1. P4/mmm Sr2Nb5O9(001) on Pbcn Rh2S3(100), fit 2: ML-r2SCAN+rVV10 with HSE06 band edges (remark: this method failed a lab check) E_c − E_F at the interface 0.38 eV
2. Gd3GaN (space group Pm-3m), (211) surface: ML-DFT-r2SCAN vacuum work function 2.80 eV
3. two-layer IrS2: ML-r2SCAN+rVV10 (remark: this method failed a lab check) work of separation 0.558 J/m²
4. hexagonal Au5GaPRh (space group P63mc): ML-DFT-r2SCAN resistivity ρ at 300 K 31.5 μΩ-cm
5. Mo2N(001) [I41/amd]/LiF(100) [Fm-3m] stack: ML-r2SCAN+rVV10 with HSE06 band edges (remark: this method failed a lab check) E_c − E_F at the interface 4.73 eV
6. tetragonal Ag2BeS4Sn(001) surface (space group I-42m), from the bulk band edges: ML-DFT-HSE06 IP 5.25 eV
7. HfNi2Si2 on InGaAs2(110): ML-r2SCAN with HSE06 band edges (remark: this method failed a lab check) E_c − E_F at the interface -0.11 eV
8. tetragonal AgTe4Y5 (space group I4/m): ML-DFT-r2SCAN resistivity ρ at 300 K 60 μΩ-cm